Estimated by a model fitted to DFT

Nb2B3(010) on a SnS(100) substrate was studied in ML-predicted r²SCAN+rVV10 (remark: this method failed a lab check: work of separation), where its work of separation W_sep equals 2.3 J/m2.
Within ML-predicted r²SCAN+rVV10, Cu(001) deposited on Al2SiO5(001) (remark: this method failed a lab check: a work of adhesion's change between two substrates) is found to have a work of separation W_sep of 0.8 J/m2.